Predictions of a model fitted to DFT for materials that may not exist (not simulated directly).

| compound | symmetry | functional | remark | result |
|---|---|---|---|---|
| BaSe2 (barium diselenide) | I4/mmm, No. 139 | ML-r2SCAN+rVV10 | - | effective mass (holes) 0.88 m_0 |
| PtGe contact to GaAs(110) | - | ML-r2SCAN with HSE06 band edges | this method failed a lab check | n-type Schottky barrier height 0.76 eV |